SnLiCsSe2 (C2/m, No. 12) / ML-r2SCAN+rVV10 / predicted lowest direct bandgap including spin-orbit interaction: 1.63 eV